Estimates, from a fitted model

ML-estimated forbidden gap [eV]:
DyH₂Br 2.88
Sr3Bi4Te9 0.38
Sn₀.₉In₀.₁S 1.10
Na₀.₃K₀.₇RhO₂ 1.73
BaYSi₃.₉₈Ge₀.₀₂N₇ 4.88
Hg₃N₂ 0.90
SrSmCdO₃I 3.43
Cs₃Hf₀.₀₈Zr₁.₉₂P₅S₁₈ 2.66